Output of a DFT surrogate for real and hypothetical materials:

With ML-r²SCANh, we obtain for monoclinic Fe6GeO29Sr9Te3 (C2/m, no. 12) a predicted band gap of 2.99 eV. Calculations on amorphous Si83Al17 oxynitride with 67% N with ML-r2SCAN meta-GGA (remark: a learned potential made the glass) yield a static dielectric constant of 7.7. Calculations on TiO2-ended cubic perovskite-structured BaTiO3(001) with a Ti(0001) overlayer with ML-r²SCAN+rVV10 with HSE06 band edges yield an electron barrier of -0.11 eV. Calculations on a-Al–Ge–Y–O–N (20.8 at.% Al, 14 at.% Ge, 3 at.% Y, 59.1 at.% O and 3.1 at.% N) with an ML model of a learned potential yield a density of 3.52 g/cm³. With ML-r2SCAN meta-GGA, we obtain for monoclinic Er2O7Zr2 (C2/m, no. 12) an electronic permittivity by r2SCAN of 3.51. Calculations on tetragonal AlBi4In3(110) surface (P-42m, no. 111) with ML-r²SCAN+rVV10 yield a surface energy of 0.45 J/m2. Calculations on zircon-structured HfSiO4(101) with a Pb(111) overlayer with ML-r²SCAN+rVV10 with HSE06 band edges yield an electron barrier of 3.57 eV. Calculations on tetragonal BiCs3Se4 (P-42m, no. 111) with ML-r²SCAN+rVV10 yield a bulk modulus of 14.5 GPa. With ML-r²SCAN+rVV10, we obtain for W5Si3-structured W5Si3(101) with an Ag(111) overlayer (remark: this method failed a lab check) a work of separation of 2.50 J/m². Calculations on tetragonal CFe15Pd44(100) surface (P4/m, no. 83) with ML-r2SCAN meta-GGA yield a work function of 4.55 eV. Calculations on the (105) surface of Ni2Pd3 (I4/mmm) with ML-r2SCAN meta-GGA yield a surface energy of 1.64 J/m2. Calculations on hexagonal BLaPt4 (P6/mmm, no. 191) with ML-r2SCAN meta-GGA yield a predicted band gap of 0.00 eV.